Estimates from a network trained on simulations for known or invented materials (not simulated directly):

[ML-r²SCAN] Be3ZnTe4 in C2/m, No. 12: electronic permittivity by r2SCAN = 7.1
[ML-HSE] Sr(OH)F·4H2O in P-1, No. 2: electronic permittivity = 2.2
[ML-r²SCAN] Ba6Sn12(OH)4S15Br2 in C2/m, No. 12: electronic permittivity by r2SCAN = 6.5
[ML-r²SCAN] KNaCuBiS4 in I-4: electronic permittivity by r2SCAN = 7.1
[ML-HSE] AcZnIO6 in P312: electronic permittivity = 3.4
[ML-r²SCAN] Mg3SbN in P4/mbm: electronic permittivity = 10
[ML-HSE] CsInBr4 in P212121, No. 19: electronic permittivity = 3.0
[ML-r2SCANh] GdScO3 in R-3c: electronic permittivity = 4.3
[ML-r²SCAN] MgAl6Si12O34 in P1, No. 1: electronic permittivity = 2.3
[ML-r²SCAN] Sr2PtHfO6 in C2/m, No. 12: electronic permittivity by r2SCAN = 5.2
[ML-r2SCAN and r2SCAN+rVV10] Mn2Cu5SnTe4Se2 in Aea2: electronic permittivity = 12
[ML-HSE] Sr2WF8 in P-1, No. 2: electronic permittivity = 2.3